{"compound": "tetragonal Cu₂GaAlSe₄", "space_group": "#121", "system": "N_Se", "method": "ML-r2SCAN with HSE06 band edges", "remark": "further charges may be stable", "(−1/0) defect level above the top of the valence band [eV]": 0.3}
{"compound": "monoclinic Ca₄SiN₄", "space_group": "#14", "system": "Li_Ca", "method": "ML-r2SCAN with HSE06 band edges", "remark": "further charges may be stable", "(−1/0) defect level above the top of the valence band [eV]": 0.7}
{"compound": "cubic La₃Au₃Bi₄", "space_group": "#220", "system": "C_Bi", "method": "ML-r2SCAN+rVV10 with HSE06 band edges", "remark": "further charges may be stable", "(−1/0) defect level above the top of the valence band [eV]": 0.2}
{"compound": "rhombohedral Sb₂S₃", "space_group": "#166", "system": "Sb_S", "method": "ML-HSE06", "remark": "further charges may be stable", "(−1/0) defect level above the top of the valence band [eV]": 0.2}
{"compound": "RbTmO2", "space_group": "R-3m", "system": "Rb vacancy", "method": "ML-r2SCAN with HSE06 band edges", "remark": "further charges may be stable; 4f levels left out", "(−1/0) defect level above the top of the valence band [eV]": 0.9}
{"compound": "Na2O", "space_group": "Fm-3m", "system": "O on Na's site", "method": "ML-DD-RSH-CAM", "remark": "further charges may be stable", "(−1/0) defect level above the top of the valence band [eV]": 3.5}
{"compound": "monoclinic BaSe₂", "space_group": "#15", "system": "F_Se", "method": "ML-r2SCAN+rVV10 with HSE06 band edges", "remark": "further charges may be stable", "(−1/0) defect level above the top of the valence band [eV]": 0.6}
{"compound": "TlAuNpS3", "space_group": "Cmcm", "system": "Bi on Tl's site", "method": "ML-r2SCAN with HSE06 band edges", "remark": "further charges may be stable", "(−1/0) defect level above the top of the valence band [eV]": 1.5}
{"compound": "Ag2MgGeSe2S2", "space_group": "C2", "system": "As on Ge's site", "method": "ML-HSE06", "remark": "further charges may be stable", "(−1/0) defect level above the top of the valence band [eV]": 1.4}
{"compound": "sulvanite-type Cu₃VSe₄", "system": "Br_Se", "method": "ML-r2SCAN with HSE06 band edges", "remark": "further charges may be stable", "(−1/0) defect level above the top of the valence band [eV]": 1.2}
{"compound": "CuAlSeS", "space_group": "I212121", "system": "Mg on Al's site", "method": "ML-r2SCAN with HSE06 band edges", "remark": "further charges may be stable", "(−1/0) defect level above the top of the valence band [eV]": 0.2}
{"compound": "monoclinic Y₄SbPb₂I₇", "space_group": "#7", "system": "Mg_Sb", "method": "ML-r2SCAN+rVV10 with HSE06 band edges", "remark": "further charges may be stable", "(−1/0) defect level above the top of the valence band [eV]": 0.3}
{"compound": "tetragonal BrCl", "space_group": "#141", "system": "Va_Cl", "method": "ML-r2SCAN+rVV10 with HSE06 band edges", "remark": "further charges may be stable", "(−1/0) defect level above the top of the valence band [eV]": 1.3}
{"compound": "alpha-Mg₂GeO₄", "system": "Al_Ge", "method": "ML-r2SCAN with HSE06 band edges", "remark": "further charges may be stable", "(−1/0) defect level above the top of the valence band [eV]": 2.0}
{"compound": "orthorhombic Cs₂TlP", "space_group": "#44", "system": "Pb_Tl", "method": "ML-DD-RSH-CAM", "remark": "further charges may be stable", "(−1/0) defect level above the top of the valence band [eV]": 1.1}
{"compound": "orthorhombic Na₄Ag₂BiAs", "space_group": "#38", "system": "Va_As", "method": "ML-HSE06", "remark": "further charges may be stable", "(−1/0) defect level above the top of the valence band [eV]": 1.1}
{"compound": "monoclinic Ag₂Al₂Se₃S", "space_group": "#5", "system": "Fe_Al", "method": "ML-r2SCAN with HSE06 band edges", "remark": "further charges may be stable", "(−1/0) defect level above the top of the valence band [eV]": 1.5}
{"compound": "monoclinic C₁₈H₃₂CdN₆S₈", "space_group": "#5", "system": "Va_S", "method": "ML-HSE06", "remark": "further charges may be stable", "(−1/0) defect level above the top of the valence band [eV]": 4.2}
{"compound": "orthorhombic Ag₃NbSe₂S₂", "space_group": "#35", "system": "Mo_Nb", "method": "ML-DD-RSH-CAM", "remark": "further charges may be stable", "(−1/0) defect level above the top of the valence band [eV]": 2.1}
{"compound": "hexagonal InSe", "space_group": "#187", "system": "Va_Se", "method": "ML-DD-RSH-CAM", "remark": "further charges may be stable", "(−1/0) defect level above the top of the valence band [eV]": 1.4}
{"compound": "orthorhombic Bi₂ZnTiO₆", "space_group": "#38", "system": "Sn_Zn", "method": "ML-HSE06", "remark": "further charges may be stable", "(−1/0) defect level above the top of the valence band [eV]": 3.3}
{"compound": "monoclinic Rb₃BP₂", "space_group": "#14", "system": "Bᵢ", "method": "ML-HSE06", "remark": "further charges may be stable", "(−1/0) defect level above the top of the valence band [eV]": 1.8}
{"compound": "monoclinic Sr₃Si₂As₄", "space_group": "#15", "system": "C_As", "method": "ML-r2SCAN+rVV10 with HSE06 band edges", "remark": "further charges may be stable", "(−1/0) defect level above the top of the valence band [eV]": 0.4}
{"compound": "triclinic Al₂Si₄O₁₁", "space_group": "#2", "system": "N_O", "method": "ML-HSE06", "remark": "further charges may be stable", "(−1/0) defect level above the top of the valence band [eV]": 2.3}